Neural-network predictions for real and hypothetical materials (not calculations).

1. KBaPtBi (C2): ML-r2SCAN+rVV10 hole mass 0.92 m_e
2. tetragonal strontium nickel ruthenium boride (SrNiRuB2) (I-4m2), (001) face: ML-r2SCAN meta-GGA adsorption energy of CH3 by r2SCAN 0.20 eV
3. (121) tetragonal Co-Ir-Os-Ag compound Co4Ir16OsAg19 surface (I-4): ML-r2SCAN meta-GGA adsorption energy of N by r2SCAN -0.69 eV
4. NbCr2 contact on GaP(001): ML-r2SCAN meta-GGA interface energy 0.41 J/m²